{"formula": "stack with Sc oxide between amorphous SiO₂ and amorphous HfO₂ at a coverage of 3.6×10¹⁴ cations/cm²", "xc": "ML-r²SCAN", "remark": "a learned potential made the glass; this method failed a lab check; the HfO2 is largely crystalline", "threshold shift [V]": -0.118}
{"formula": "a-SiO₂/(Tc,Sm)O_x/a-HfO₂ (Tc:Sm = 75:25 in the interlayer)", "xc": "ML-r²SCAN", "remark": "a learned potential made the glass; this method failed a lab check; the HfO2 is largely crystalline", "threshold shift [V]": -0.287}
{"formula": "a-SiO₂/(Li,Nb)O_x/a-HfO₂ (Li:Nb = 75:25 in the interlayer)", "xc": "ML-r²SCAN", "remark": "a learned potential made the glass; this method failed a lab check; the HfO2 is largely crystalline", "threshold shift [V]": -0.805}
{"formula": "amorphous SiO2/HfO2 with an oxide layer of 50% Ce and 50% Dy", "xc": "ML-r²SCAN", "remark": "a learned potential made the glass; this method failed a lab check; the HfO2 is largely crystalline", "threshold shift [V]": -0.445}
{"formula": "stack with Be oxide between amorphous SiO₂ and amorphous HfO₂ at a coverage of 10.9×10¹⁴ cations/cm²", "xc": "ML-r²SCAN", "remark": "a learned potential made the glass; this method failed a lab check; the HfO2 is largely crystalline", "threshold shift [V]": 0.054}
{"formula": "a-SiO₂/(Eu,Nb)O_x/a-HfO₂ (Eu:Nb = 50:50 in the interlayer)", "xc": "ML-r²SCAN", "remark": "a learned potential made the glass; this method failed a lab check; the HfO2 is largely crystalline", "threshold shift [V]": -0.236}
{"formula": "a-SiO₂/(Be,U)O_x/a-HfO₂ (Be:U = 50:50 in the interlayer)", "xc": "ML-r²SCAN", "remark": "a learned potential made the glass; this method failed a lab check; the HfO2 is largely crystalline", "threshold shift [V]": -0.057}
{"formula": "a-SiO₂/(C,Sc)O_x/a-HfO₂ (C:Sc = 50:50 in the interlayer)", "xc": "ML-r²SCAN", "remark": "a learned potential made the glass; this method failed a lab check; the HfO2 is largely crystalline", "threshold shift [V]": -0.308}
{"formula": "a-SiO₂/(Gd,Zr)O_x/a-HfO₂ (Gd:Zr = 50:50 in the interlayer)", "xc": "ML-r²SCAN", "remark": "a learned potential made the glass; this method failed a lab check; the HfO2 is largely crystalline", "threshold shift [V]": -0.257}
{"formula": "a-SiO₂/(B,Ta)O_x/a-HfO₂ (B:Ta = 50:50 in the interlayer)", "xc": "ML-r²SCAN", "remark": "a learned potential made the glass; this method failed a lab check; the HfO2 is largely crystalline", "threshold shift [V]": -0.218}
{"formula": "a-SiO₂/(Be,Ra)O_x/a-HfO₂ (Be:Ra = 50:50 in the interlayer)", "xc": "ML-r²SCAN", "remark": "a learned potential made the glass; this method failed a lab check; the HfO2 is largely crystalline", "threshold shift [V]": -0.669}
{"formula": "a-SiO₂/(Dy,Li)O_x/a-HfO₂ (Dy:Li = 75:25 in the interlayer)", "xc": "ML-r²SCAN", "remark": "a learned potential made the glass; this method failed a lab check; the HfO2 is largely crystalline", "threshold shift [V]": -0.568}
{"formula": "amorphous SiO2/HfO2 with an oxide layer of 75% Ge and 25% Y", "xc": "ML-r²SCAN", "remark": "a learned potential made the glass; this method failed a lab check; the HfO2 is largely crystalline", "threshold shift [V]": -0.118}
{"formula": "amorphous SiO2/HfO2 with an oxide layer of 50% Mg and 50% Rb", "xc": "ML-r²SCAN", "remark": "a learned potential made the glass; this method failed a lab check; the HfO2 is largely crystalline", "threshold shift [V]": -1.282}
{"formula": "a-SiO₂/(Ce,Th)O_x/a-HfO₂ (Ce:Th = 50:50 in the interlayer)", "xc": "ML-r²SCAN", "remark": "a learned potential made the glass; this method failed a lab check; the HfO2 is largely crystalline", "threshold shift [V]": -0.456}
{"formula": "a-SiO₂/(W,C)O_x/a-HfO₂ (W:C = 75:25 in the interlayer)", "xc": "ML-r²SCAN", "remark": "a learned potential made the glass; this method failed a lab check; the HfO2 is largely crystalline", "threshold shift [V]": -0.266}